Crystal  Space group  System  Theory  Remark  Result
monolayer PtS2 on VTe2  -  -  ML-r2SCAN+rVV10 with HSE06 band edges  this method failed a lab check  electron barrier 0.7 eV
face-centered cubic platinum  -  Ca as a dilute alloying solute  ML-r²SCAN  -  heat of solution from its element -2.3 eV
Ir5Ce2Ba  R-3m  -  ML-r²SCAN  -  bulk modulus 110 GPa
InZn2CuS4  I-42m  (110) face  ML-r2SCAN+rVV10  -  surface energy 0.7 J/m2
CoGdTeO6  P312  gadolinium vacancy diffusion, ion charge: 3, path: the easiest  ML-HSE06 on a learned potential's paths  -  migration barrier 3.1 eV
a-Lu0.7Ge0.3O1.65 in contact with 4H-SiC  -  -  ML-r2SCAN with hybrid band edges  a learned potential made the glass; this method failed a lab check  electron barrier 0.2 eV
Mg2Rh2O7  Fd-3m  -  ML-r²SCAN  -  bulk modulus 177 GPa
Im-3m Fe(110) on Pnma Sr2Ge(100)  -  -  ML-r2SCAN+rVV10 with HSE06 band edges  this method failed a lab check  electron barrier 0.1 eV
SnCo4InY4  P-3m1  -  ML-r²SCAN  -  mean linear thermal expansion at 300 K 12 ppm/K
glassy Si–Al–Sc–O–N (20.1 at.% Si, 13.6 at.% Al, 4.2 at.% Sc, 52.8 at.% O and 9.3 at.% N)  -  -  ML-r²SCAN  a learned potential made the glass  formation energy -2.7 eV/atom
In3SbS3  Cm  (10-1) surface  ML-r²SCAN  -  surface energy 0.3 J/m2
OsAlPb2O6  Ima2  -  ML-r²SCAN  -  bulk modulus 148 GPa
NH4Na5Zn4Si5S17  I-4m2  -  ML-r2SCAN+rVV10  -  hole mass 3 m_e
LaIn3O6  P-3m1  -  ML-r2SCAN+rVV10  -  bulk modulus 149 GPa
Ag  Fm-3m  dilute Pd solute  ML-r²SCAN  -  heat of solution from its element -0.2 eV
PdMgS2O8  P21/c  -  ML-r²SCAN  -  mean electron effective mass 21 m_e
PbSn0.5Ti0.5O3/BaTi0.5Ge0.5O3 interface grown on CaZrO3(001)  -  -  an ML model of a dielectric-dependent hybrid + SOC  this method failed a lab check  hole barrier from the first layer into the second 0.7 eV
interface between RuAl(110) and Ga2O3(11−20) (corundum structure)  -  -  ML-r2SCAN+rVV10  this method failed a lab check  work of separation 2.0 J/m²
MgAgPO4  P-1  -  ML-r²SCAN  -  mean electron effective mass 0.5 m_e
monolayer phosphorene on Ni(100)  -  -  ML-r2SCAN+rVV10 with HSE06 band edges  this method failed a lab check  electron barrier 0.5 eV
tungsten  P6/mmm  Ca as a dilute alloying solute  ML-r²SCAN  -  heat of solution from its element 4.2 eV
PdDy2Tb  Pnma  (001) face  ML-r²SCAN  -  adsorption energy of N by r2SCAN -3.1 eV
Zr2SiO6  P21/c  Si_{Zr}  ML-r2SCAN with HSE06 band edges  further charges may be stable  transition level above valence band (0/-1) 4.9 eV
Ba2LuBiO6  R-3  (0001) surface, from the bulk band edges  ML-HSE06  -  ionization energy 5.1 eV